Machine-learning estimates, not calculations

CdTe (F-43m), Be migration by the vacancy mechanism, zinc-blende, on Cd's site, paired with a vacancy of Cd, charge -2
functional: ML-predicted r2SCAN
migration barrier: 1.56 eV

anatase titania (I4$_1$/amd, #141), bromine hopping between interstitial positions, q = +3
functional: surrogate r2SCAN
migration barrier: 1.34 eV

diamond-cubic carbon (Fd$\bar{3}$m, #227), migration of the $\mathrm{Hf_{C}}$–$\mathrm{V_{C}}$ pair, q = +1
functional: ML-estimated r2SCAN
migration barrier: 9.03 eV

4H-carborundum (P6$_3$mc, #186), migration of the $\mathrm{O_{C}}$–$\mathrm{V_{C}}$ pair, q = -2
functional: ML-predicted HSE06
migration barrier: 3.8 eV

SnO (P4/nmm), N migration by the interstitial mechanism, tetragonal, charge +1
functional: surrogate r2SCAN
migration barrier: 1.28 eV

α-quartz germanium oxide (P3$_1$21, #152), antimony hopping between interstitial positions, q = +5
functional: surrogate HSE06
migration barrier: 1.66 eV

zincblende gallium(III) antimonide (F$\bar{4}$3m, #216), argon hopping between interstitial positions, q = 0
functional: surrogate HSE06
migration barrier: 1 eV

ordered zincblende SiGe (F$\bar{4}$3m, #216), tantalum hopping between interstitial positions, q = +4
functional: ML-predicted HSE06
migration barrier: 2.11 eV

ordered ferroelectric hafnium zirconate (Pc, #7), copper hopping between interstitial positions, q = +2
functional: ML-estimated r2SCAN
migration barrier: 1.68 eV

zincblende gallium(III) phosphide (F$\bar{4}$3m, #216), gold hopping between interstitial positions, q = +1
functional: estimated r2SCAN
migration barrier: 0.53 eV

fcc platinum (Fm$\bar{3}$m, #225), migration of the $\mathrm{Ta_{Pt}}$–$\mathrm{V_{Pt}}$ pair
functional: ML-r2SCAN
migration barrier: 1.49 eV

hexagonal lanthanum(III) oxide (P$\bar{3}$m1, #164), selenium hopping between interstitial positions, q = +6
functional: ML-estimated r2SCAN
migration barrier: 2.31 eV

bixbyite scandium(III) oxide (Ia$\bar{3}$, #206), germanium hopping between interstitial positions, q = +2
functional: estimated r2SCAN
migration barrier: 1.46 eV

zincblende gallium(III) arsenide (F$\bar{4}$3m, #216), migration of the $\mathrm{O_{As}}$–$\mathrm{V_{As}}$ pair, q = 0
functional: ML-estimated r2SCAN
migration barrier: 2.55 eV

β-gallia (C2/m, #12), migration of the $\mathrm{Sb_{Ga}}$–$\mathrm{V_{Ga}}$ pair, q = -1
functional: ML-estimated r2SCAN
migration barrier: 3.04 eV

zincblende boron monoarsenide (F$\bar{4}$3m, #216), beryllium hopping between interstitial positions, q = +2
functional: ML-estimated r2SCAN
migration barrier: 0.95 eV